Estimates for ideal, clean interfaces

Formula, Functional, Remark, Interfacial work of separation [J m⁻²]
film of Im3̄m Na(100) on Fd3̄m YNi₂(111), ML-estimated r2SCAN+rVV10, -, 1.23
film of Fd3̄m LuIr₂(100) on Pm3̄m FeCo(110), ML-estimated r2SCAN+rVV10, -, 3.99
P63/mmc Zr(0001) on Fd-3m MgAl2O4(110), ML-estimated r2SCAN+rVV10, this method failed a lab check: work of separation, 2.13
P4/nmm WO3(001) on Fm-3m LiH(100), ML-estimated r2SCAN+rVV10, -, 0.66
Ca(111) on CrB-structured YSi(111), ML-estimated r2SCAN+rVV10, "this method has passed no lab check, and failed one on pairs that react", 1.44
film of P6̄m2 MoP(101̄0) on Pm3̄m PdCu₃(110), ML-estimated r2SCAN+rVV10, -, 2.96
Co(0001) on N-ended Ta2N(0001) (ε-Fe2N structure), ML-estimated r2SCAN+rVV10, "this method has passed no lab check, and failed one on pairs that react", 2.94
film of Fm3̄m La(100) on P4/mmm TiAlN₂(001) [rock salt (100)], ML-estimated r2SCAN+rVV10, -, 1.82